ML-HSE06 gives Lu4Ra3O9 (R3, #146) an electronic polarisability of 32.2 Å³ per formula unit.
ML-HSE06 predicts that Ca3BN3 (P-4m2) has an electronic polarisability of 13.4 Å³ per formula unit.